A fitted model's guesses for possibly hypothetical materials.

formula & theory & remark & n-type barrier height [eV] \\
\hline
YCu$_2$ contact to H-terminated diamond(110) & ML-r2SCAN with HSE06 band edges & this method failed a lab check & 4.0 \\
VPt$_2$ contact to InGaP$_2$(110) & ML-r2SCAN with HSE06 band edges & this method failed a lab check & 0.8 \\